Formula & Space group & Functional & Static dielectric constant \\
\hline
ScSb$_{3}$Te$_{6}$ & P1, triclinic & ML-r²SCAN & 57 \\
FeSn(AsO$_{4}$)$_{2}$ & Ama2, orthorhombic & ML-r2SCAN+U and HSE06 & 9 \\
Ac$_{2}$UO$_{6}$ & Immm, orthorhombic & ML-r2SCAN, with HSE06's ε∞ & 20 \\
TlIn$_{8}$Ag$_{7}$O$_{16}$ & R$\bar{3}$m, rhombohedral & ML-r²SCAN & 11 \\
CsZnF$_{3}$ & P2$_{1}$, monoclinic & ML-r²SCAN & 7 \\
K$_{3}$Rb$_{2}$Cu$_{3}$Ti$_{4}$O$_{12}$ & C2/m, monoclinic & ML-r2SCAN+U & 16 \\
Co$_{5}$In$_{5}$O$_{13}$ & P1, triclinic & ML-PBEsol+U & 15 \\
Sr$_{4}$ZnSiO$_{9}$ & R3m, rhombohedral & ML-r²SCAN & 12 \\